Surrogate-model predictions

compound, symmetry, system, theory, remark, result
B4 ZnO, -, C_i–Li_Zn, ML-estimated HSE06, shallow levels aren't counted, (0/−) acceptor level above the valence band 2.49 eV
zinc-blende InP, F-43m, V_In–Ga_P, estimated HSE06, shallow levels aren't counted, (3+/2+) triple donor level above the valence band 0.07 eV
θ-Al2O3, C2/m, Na on Al's site next to a vacancy of Al, ML-estimated HSE06, shallow levels aren't counted, (3−/4−) transition level above the valence band 2.79 eV
cubic BAs, F-43m, Zn on B's site next to interstitial C, estimated HSE06, shallow levels aren't counted, (+/−) transition level above the valence band 0.76 eV